A fitted model's guesses for known or invented materials

Crystal; Symmetry; Functional; Remark; Result
amorphous Ga5In69Se26; -; ML-r2SCAN+rVV10; a learned potential made the glass; density ρ 6.2 g/cm³
potassium hydrogen selenite (KHSeO3); Fddd; ML-r²SCAN; -; electronic part of the relative permittivity at the r²SCAN level 2.6